Estimates for ideal, clean interfaces

formula	method	remark	work of separation (WoS) [J/m^2]
P63/mmc Pt2B(0001) on Pnnm CuSe2(010)	surrogate r²SCAN+rVV10	-	1.7
Fd-3m LaPt2(100) on Pnma CaTiO3(100)	surrogate r²SCAN+rVV10	this method failed a lab check: work of separation	1.3
Nb5Ge3 (101)/magnesium niobate (100) stack	surrogate r²SCAN+rVV10	this method failed a lab check: work of separation	1.9
Cu2SiSe3 (010)/aluminum fluoride (10-14) stack	surrogate r²SCAN+rVV10	-	0.6